Task: estimate the ML-r2SCAN+rVV10 with HSE06 band edges result for the pyrochlore Gd2Ti2O7 (100)/tetragonal CuInS2 (110) heterojunction (remark: 4f levels left out).
Answer: band offset VBM(Gd2Ti2O7) − VBM(CuInS2) -2.63 eV

Task: estimate the ML-r2SCAN+rVV10 with HSE06 band edges result for the hexagonal AlN (10-10)/cubic Si (100) heterojunction.
Answer: band offset VBM(AlN) − VBM(Si) -2.84 eV